Machine-learning estimates, not calculations

At the estimated HSE06 level, the Be_C substitutional defect directly beside substitutional Ga on the C site in 4H-SiC shows a binding energy (positive if they attract) (Be_C(0) + Ga_C(0) → Be_C–Ga_C(0)) of 1.66 eV.